Estimates, from a fitted model

For each compound: ML-estimated fundamental band gap [eV]; ML-estimated melting point [K]; ML-estimated bulk modulus [GPa]; ML-estimated Debye temperature θ_D [K]
La2VMg0.1Ni0.9O6 0.53 2068 155 420
W0.6Mo0.4Ti2O6 1.0 1895 214 590
Ba2Si2N7O 4.1 1326 72 360
K3Ta3(AlO6)2 4.5 1765 123 450
Sb1.9As0.1WO6 [P-1] 2.5 1099 55 310
GdSr2InTe5 1.4 1319 33.1 170
Sr2GeS4 3.1 1500 39.0 260
CoAlNO4 2.8 1169 81 470
KEr0.1Gd0.9Se2 [R-3m] 3.0 1681 38.4 220
DyRu3Cl4O4 1.3 1142 49.3 260
Ga2Se2.7S0.3 2.3 1265 44.2 240
Ga0.9In0.1Te 1.4 989 30.2 180
Pb0.92Ag0.08Se 0.34 1172 49.6 160
Rb0.2K0.8F 10.2 1066 31.1 300
strontium thiogallate (SrGa2S4) [Fddd] 4.0 1387 41.7 290
Eu2MnNb2Cl2O9 2.3 1602 84 330
Ge0.3Si2.7PtN4 3.2 1904 241 650
K2AgAsSe3.99O0.01 1.7 766 18.5 160
Ca0.98Ba0.02Cu2O3 1.1 1441 68 340
LaMn0.9Co0.1O3.15 [R-3c] 1.3 1986 139 430
Si0.99Ge0.01O2 8.6 1492 40.4 580
CuVSb3F9 2.5 742 35.1 250
TlHgAgS3 1.5 819 35.5 150
Sr2TeO5 4.0 1945 112 420